# Values estimated by a neural network for possibly hypothetical materials

compound, space group, theory, interband contribution to ε2 at 0.5 eV
tetragonal CaYGa, P4/nmm, ML-r2SCAN meta-GGA, 18